Estimates, from a fitted model

For each compound: ML-estimated electron work function [eV]; ML-estimated Debye characteristic temperature [kelvin]; ML-estimated total thermal conductivity [W/(m K)]
WC2 | 5.10 758 124
ditantalum silicide | 4.30 388 24.1
SnCI3N2O5 | 5.33 146 1.33
MnI | 4.12 151 1.72
CaNi2Sb2 | 4.01 255 30.3
Sr2LiCCl3N2 | 4.06 266 1.31
GdAgC | 3.25 270 4.19
Mn2SnSe4 | 4.94 221 1.67